Estimates for ideal, clean interfaces

formula, functional, remark, ideal work of separation [J/m^2]
P4/mmm platinum manganese (001) on top of I4/mcm dizirconium silicide (211), ML-r²SCAN+rVV10, -, 3.58
Ir(111) on Li2O(111) (antifluorite structure), ML-r²SCAN+rVV10, this method failed a lab check: a work of adhesion's change between two substrates, 0.83
P63/mmc ruthenium(0001) on top of I-42d zinc tin phosphide (110), ML-r²SCAN+rVV10, this method failed a lab check: work of separation, 2.82
Im-3m potassium(100) on top of F-43m zinc selenide (110), ML-r²SCAN+rVV10, this method failed a lab check: work of separation, 0.66
R-3m GaGeTe(0001) on P-3m1 Pr2O2S(0001), ML-r²SCAN+rVV10, -, 0.42
P-3m1 SrZn2P2(10-11) on Pnnm In4Se3(100), ML-r²SCAN+rVV10, -, 0.77
Fm-3m PbSe(110) on P63/mmc K3Sb(0001), ML-r²SCAN+rVV10, -, 0.59
Fm-3m silver(111) on top of Pnma yttrium fluoride (101), ML-r²SCAN+rVV10, this method failed a lab check: work of separation, 0.38
R-3m Bi4Se3(0001) on top of I4/m Ti5Te4(110), ML-r²SCAN+rVV10, -, 0.45
R32 trinickel diselenide (01-12) on top of Pca21 zirconia(110), ML-r²SCAN+rVV10, this method failed a lab check: work of separation, 0.49
Fm-3m ScSb(100) on Cmcm YGe3(001), ML-r²SCAN+rVV10, -, 1.08
indium tantalate (010) (wolframite structure) with a platinum(111) overlayer, ML-r²SCAN+rVV10, this method failed a lab check: a work of adhesion's change between two substrates, 1.31
Im-3m tantalum(100) on top of R-3m KYS2(10-14), ML-r²SCAN+rVV10, this method failed a lab check: work of separation, 1.22
Fm-3m Co2FeAl(110) on top of Pm-3m ScPd3(110), ML-r²SCAN+rVV10, -, 3.83
I4/mmm NbPd3(001) on top of P6/mmm scandium diboride (0001), ML-r²SCAN+rVV10, -, 5.72
R-3m Ti8C5(01-15) on top of Immm Li2PdO2(011), ML-r²SCAN+rVV10, this method failed a lab check: work of separation, 2.75